Machine-learning estimates for real and hypothetical materials (not simulated directly):

HfZrSN (P-6m2); ML-DFT-r2SCAN; permittivity at 633 nm (ε2) 15.3
Na4Se2S7O (Pnma); ML-r²SCAN shifted to the HSE06 gap; refractive index at 589 nm (along c) 2.25
Ni (001)/ZnF2 (110) (rutile structure); ML-r²SCAN+rVV10 (remark: this method failed a lab check); work of adhesion (at most twice the metal's surface energy) 0.99 J/m²
triclinic AsSnNbO6 (P1, triclinic); ML-DFT-r2SCAN; strongest infrared line's intensity 1528 km/mol
Pt3Sn (111)/BaF2 (111) (fluorite structure); ML-r²SCAN+rVV10 (remark: this method failed a lab check); contact angle 134 degrees
AlSnHgRh4S9 (Cc), neutral Hg vacancy, Hg-rich; ML-DFT-r2SCAN; change of net moment 0.01 μB
rhombohedral Ca2Gd2Bi2SbIO10 (R-3, rhombohedral), absolute temperature 300 K; ML-DFT-r2SCAN; median free path (heat carriers) 20.8 nm
triclinic CeCu3Zn4O12 (P1, triclinic); ML-r²SCAN+U; reflectance (633 nm) 29.2 %
Fm-3m Cu(110) on R-3m Pt3Te4(0001); ML-r²SCAN+rVV10; shortest distance across 2.50 Å
orthorhombic RbAg2TaSe4 (Ama2, orthorhombic); ML-r²SCAN+rVV10; estimated least direct gap with spin-orbit coupling 2.03 eV
rhombohedral BaFe3(PO4)(SO4)(OH)6 (R3m, rhombohedral); ML-DFT-HSE06; birefringence 0.041
monoclinic Sc2ZrAg4Sb4 (Pm, monoclinic); ML-DFT-r2SCAN; states at Fermi level with spin-orbit coupling 0.265 per eV per atom
Ca2Pt3Al (Pmm2); ML-DFT-r2SCAN; reflectance (650 nm) 53.4 %
monoclinic SrVO2(AsO4) (P21/c, monoclinic); ML-DFT-r2SCAN; highest longitudinal phonon frequency at gamma 991 cm-1
interface of InGaAs (In fraction 0.6875) with InAlAs (In fraction 0.8125), pseudomorphic on In0.125Al0.875Sb(001); ML-HSE06+SOC; estimated first layer's gap 0.154 eV
monoclinic Bi2Se6BrN2O8F (P21/c, monoclinic); ML-r²SCAN+rVV10 shifted to the HSE06 gap; refractive index at long wavelengths 2.22